Estimated by a model fitted to DFT

Crystal	Case	Method	Result
monoclinic HfO2	oxygen self-interstitial complexed with vanadium at an interstitial site	ML-predicted HSE06	binding energy Eb (EF at the CBM, positive means attraction) -0.18 eV
α-Al2O3	S substituting for O next to Sn on the Al site	surrogate HSE06	neutral-state association energy 0.52 eV
wurtzite GaN	one C atom in place of a host Ga atom paired with W on the Ga sublattice at nearest-neighbour distance	surrogate HSE06	energy released by the reaction C_Ga(+1) + W_Ga(+1) → C_Ga–W_Ga(+2) 0.47 eV
zinc-blende GaAs	Al on Ga's site next to Ta on Ga's site	ML-predicted HSE06	stabilization energy of the pair in Al_Ga(0) + Ta_Ga(+1) → Al_Ga–Ta_Ga(+1) 0 eV